Surrogate-model predictions

Formula	Symmetry	Case	Functional	Remark	Result
B4 zinc oxide	-	Si on the Zn site complexed with an interstitial F atom	surrogate HSE06 hybrid DFT	-	binding energy (positive if they attract) (Si_Zn(+2) + F_i(-1) → Si_Zn–F_i(+1)) 1.07 eV
c-indium oxide	-	Mg on the In site complexed with Si on the O site	ML-estimated HSE06 hybrid DFT	-	binding energy (positive if they attract) (between neutral defects) 2.58 eV
α-alumina	-	C on the Al site complexed with an interstitial Be atom	surrogate HSE06 hybrid DFT	-	binding energy (positive if they attract) (C_Al(-1) + Be_i(+2) → C_Al–Be_i(+1)) 3.45 eV
Si (silicon)	Fd-3m	vanadium diffusing interstitially, diamond-cubic, 1+ charge state	ML-predicted r2SCAN meta-GGA	-	migration barrier 1.19 eV
wurtzite GaN	P63mc	Ba on Ga's site next to Fe on Ga's site	ML-predicted HSE06 hybrid DFT	-	binding energy (positive if they attract) (between neutral defects) 0.44 eV
fluorite calcium fluoride	-	C on the F site complexed with Y on the Ca site	ML-predicted HSE06 hybrid DFT	-	binding energy (positive if they attract) (C_F(+3) + Y_Ca(+1) → C_F–Y_Ca(+4)) -1.01 eV
ZrO2 (zirconia)	P2_1/c	vanadium diffusing interstitially, monoclinic, 2+ charge state	surrogate r2SCAN meta-GGA	-	migration barrier 2.68 eV
C (carbon)	Fd-3m	substitutional O atom complexed with a substitutional Pd atom	ML-estimated HSE06 hybrid DFT	-	binding energy (positive if they attract) (O_C(0) + Pd_C(0) → O_C–Pd_C(0)) 4.65 eV
o-hafnium oxide	Pca2_1	Sn on the Hf site complexed with an interstitial F atom	ML-HSE06 hybrid DFT	shallow levels aren't counted	transition level above valence band (0/-1) 1.2 eV
GaP (gallium phosphide)	F-43m	vanadium diffusing interstitially, zinc-blende, 1+ charge state	ML-estimated r2SCAN meta-GGA	-	migration barrier 1.04 eV
Cu2O	Pn-3m	Mg on Cu's site next to interstitial Co	ML-estimated HSE06 hybrid DFT	shallow levels aren't counted	transition level above valence band (+2/+1) 0.63 eV
beta-Si3N4	P63/m	Fe on Si's site next to Ge on Si's site	ML-HSE06 hybrid DFT	-	binding energy (positive if they attract) (Fe_Si(+1) + Ge_Si(0) → Fe_Si–Ge_Si(+1)) 0 eV
BAs (boron arsenide)	F-43m	Mo diffusing interstitially, zinc-blende, 3+ charge state	estimated r2SCAN meta-GGA	-	migration barrier 2.73 eV
beta-Ga2O3	C2/m	Mo on Ga's site next to interstitial H	ML-predicted HSE06 hybrid DFT	-	binding energy (positive if they attract) (Mo_Ga(+1) + H_i(+1) → Mo_Ga–H_i(+2)) -0.32 eV
zincblende zinc sulfide	F-43m	Se on the S site complexed with the Zn self-interstitial	surrogate HSE06 hybrid DFT	shallow levels aren't counted	transition level above valence band (+2/0) 2.33 eV
4H-silicon carbide	-	P on the C site complexed with Y on the C site	estimated HSE06 hybrid DFT	shallow levels aren't counted	transition level below conduction band (+3/+2) 2.75 eV
low quartz (silica)	-	P on the Si site complexed with an interstitial Be atom	ML-HSE06 hybrid DFT	-	binding energy (positive if they attract) (Fermi level at mid-gap) 0.17 eV
BN (boron nitride)	P6_3/mmc	Lu diffusing interstitially, hexagonal, 3+ charge state	surrogate r2SCAN meta-GGA	-	migration barrier 0.75 eV
fluorite ceria	-	Ti on the Ce site complexed with the O vacancy	surrogate HSE06 hybrid DFT	shallow levels aren't counted	transition level above valence band (+1/0) 3.03 eV
ZnTe (zinc telluride)	F-43m	Hf diffusing interstitially, zinc-blende, neutral charge state	surrogate r2SCAN meta-GGA	-	migration barrier 1.14 eV
Y2O3 (yttrium oxide)	Ia-3	B diffusing interstitially, bixbyite, 1+ charge state	ML-predicted r2SCAN meta-GGA	-	migration barrier 1.42 eV
zincblende gallium arsenide	F-43m	I on the As site complexed with Si on the As site	estimated HSE06 hybrid DFT	-	binding energy (positive if they attract) (between neutral defects) 1.74 eV
wurtzite beryllium oxide	-	Mg on the Be site complexed with S on the O site	estimated HSE06 hybrid DFT	-	binding energy (positive if they attract) (Mg_Be(0) + S_O(+2) → Mg_Be–S_O(+2)) 0.79 eV
ordered Hf0.5Zr0.5O2	Pc	Fe on the Hf site complexed with an interstitial H atom, alloy in an ordered configuration	surrogate HSE06 hybrid DFT	shallow levels aren't counted	transition level above valence band (+1/0) 0.9 eV
Ge (germanium)	Fd-3m	Ta diffusing interstitially, diamond-cubic, 2+ charge state	ML-estimated r2SCAN meta-GGA	-	migration barrier 1.57 eV
ZrSiO4 (zirconium silicate)	I4_1/amd	Br diffusing interstitially, zircon-type, 1+ charge state	ML-predicted HSE06 hybrid DFT	-	migration barrier 0.29 eV
wurtzite aluminum nitride	-	Be on the Al site complexed with Ni on the Al site	ML-estimated HSE06 hybrid DFT	-	binding energy (positive if they attract) (between neutral defects) 0.32 eV
MgO	Fm-3m	Cu on Mg's site next to Mn on Mg's site	ML-predicted HSE06 hybrid DFT	-	binding energy (positive if they attract) (Fermi level at the valence band's top) -0.73 eV
molybdenite (molybdenum disulfide)	P6_3/mmc	F on the S site complexed with Ga on the Mo site	ML-estimated HSE06 hybrid DFT	-	binding energy (positive if they attract) (F_S(0) + Ga_Mo(-1) → F_S–Ga_Mo(-1)) 1.53 eV
sphalerite zinc selenide	-	Re on the Zn site complexed with Re on the Zn site	ML-HSE06 hybrid DFT	shallow levels aren't counted	transition level above valence band (+2/+1) 1.25 eV
zincblende aluminum arsenide	-	Mn on the Al site complexed with Si on the As site	surrogate HSE06 hybrid DFT	-	binding energy (positive if they attract) (between neutral defects) 0.98 eV
rutile tin dioxide	-	Sr on the Sn site complexed with the O vacancy	ML-predicted HSE06 hybrid DFT	-	binding energy (positive if they attract) (Sr_Sn(0) + v_O(+2) → Sr_Sn–v_O(+2)) 1.25 eV